Approximate values from a learned model for possibly hypothetical materials (not simulated directly).

[ML-r²SCAN] Zr2Pd on Ge(001): interfacial energy = -0.46 J/m2
[ML-r2SCAN+rVV10] triclinic BiCuKCl6 (P1): m_h* = 9.6 m_0
[ML-r²SCAN] P in Pd at 750 K: free energy of solute segregation to grain boundaries = -1.26 eV
[ML-HSE06] CuZn2InS4 (I-42m), Ge on Zn's site (remark: further charges may be stable): charge-state transition level (+/0) referenced to the VBM = 1.11 eV
[ML-HSE06] monoclinic Al31Ge16SbS16 (P2): estimated energy gap = 1.39 eV
[ML-r²SCAN] tetragonal ordered Cs0.5Rb0.5ScO2 (P4mm), neutral scandium vacancy (V_Sc), Sc-rich regime: formation energy = 12.56 eV
[ML-r²SCAN] a-Al0.74B0.26 (remark: a learned potential made the glass): mass per unit volume = 3.36 g/cm³
[ML-r2SCAN+rVV10] bilayer FeI2 (remark: this method failed a lab check): energy per unit area required to separate the layers = 0.216 J/m2